Estimates for ideal, clean interfaces

| Crystal | Functional | Remark | Result |
|---|---|---|---|
| hexagonal Tm (10-11) deposited on tetragonal V3S (110) | surrogate r²SCAN+rVV10 | - | work per unit area to separate the interface into two free surfaces 2.91 J m⁻² |
| orthorhombic Pd2B (101) deposited on cubic Al (111) | surrogate r²SCAN+rVV10 | - | work per unit area to separate the interface into two free surfaces 2.81 J m⁻² |
| I4/mmm Ba2ZrO4(001) on I-42d MgSiAs2(101) | surrogate r²SCAN+rVV10 | - | work per unit area to separate the interface into two free surfaces 0.71 J m⁻² |
| tetragonal CuAl2 (211) deposited on orthorhombic SiSe2 (100) | surrogate r²SCAN+rVV10 | this method failed a lab check: work of separation | work per unit area to separate the interface into two free surfaces 0.34 J m⁻² |
| Cmcm YSi(010) on I4/mmm Bi2O2Se(101) | surrogate r²SCAN+rVV10 | this method failed a lab check: work of separation | work per unit area to separate the interface into two free surfaces 1.41 J m⁻² |
| cubic FeRh (110) deposited on orthorhombic NiB (010) | surrogate r²SCAN+rVV10 | - | work per unit area to separate the interface into two free surfaces 3.58 J m⁻² |
| monoclinic Cu6Sn5 (001) deposited on orthorhombic Rh2O3 (010) | surrogate r²SCAN+rVV10 | this method failed a lab check: work of separation | work per unit area to separate the interface into two free surfaces 2.24 J m⁻² |
| Ir (111)/Al-ended aluminium diboride-structured AlB2 (0001) | surrogate r²SCAN+rVV10 | this method has passed no lab check, and failed one on pairs that react | reversible work per unit area to separate the interface into two free surfaces 5.09 J m⁻² |
| P4/mbm V3B2(100) on Pnma Ni2Si(001) | surrogate r²SCAN+rVV10 | - | work per unit area to separate the interface into two free surfaces 5.1 J m⁻² |
| orthorhombic RuSb2 (101) deposited on cubic CdTe (100) | surrogate r²SCAN+rVV10 | - | work per unit area to separate the interface into two free surfaces 0.89 J m⁻² |
| cubic TbMg (110) deposited on cubic ScSb (100) | surrogate r²SCAN+rVV10 | - | work per unit area to separate the interface into two free surfaces 1.5 J m⁻² |
| Fdd2 Y3Ge5(010) on I-42d CuBS2(101) | surrogate r²SCAN+rVV10 | this method failed a lab check: work of separation | work per unit area to separate the interface into two free surfaces 1.45 J m⁻² |
| I4/mmm HfH2(101) on Pm-3m AuZn(111) | surrogate r²SCAN+rVV10 | - | work per unit area to separate the interface into two free surfaces 2.04 J m⁻² |
| cubic YbHg (111) deposited on hexagonal WC (10-10) | surrogate r²SCAN+rVV10 | - | work per unit area to separate the interface into two free surfaces 2.27 J m⁻² |
| hexagonal TiB2 (10-12) deposited on rhombohedral Y2C (0001) | surrogate r²SCAN+rVV10 | - | work per unit area to separate the interface into two free surfaces 2.95 J m⁻² |
| R-3m RbDyO2(10-14) on C2/c GdNbO4(010) | surrogate r²SCAN+rVV10 | - | work per unit area to separate the interface into two free surfaces 0.99 J m⁻² |